{"compound": "Lu(HCO2)3", "space_group": "Pmm2", "method": "ML-r²SCAN", "static permittivity": 6.52}
{"compound": "Ca2AsP3O12", "space_group": "P-1", "method": "ML-r2SCANh", "static permittivity": 9.3}
{"compound": "AgNa2B3Se6", "space_group": "C2/m", "method": "ML-r2SCAN and r2SCAN+rVV10", "static permittivity": 8.7}
{"compound": "BeHfAs2", "space_group": "I-42d", "method": "ML-HSEsol", "static permittivity": 12.4}
{"compound": "Cs2P2O6", "space_group": "P-1", "method": "ML-r2SCAN and r2SCAN+rVV10", "static permittivity": 6.07}
{"compound": "CaNi2P2O8", "space_group": "P-1", "method": "ML-r2SCAN+U and HSE06", "static permittivity": 8.9}
{"compound": "MoSrO4", "space_group": "I41/a", "method": "ML-r²SCAN", "static permittivity": 9.4}
{"compound": "CaLa2Sc6Sn3O19", "space_group": "P-1", "method": "ML-r²SCAN", "static permittivity": 24.9}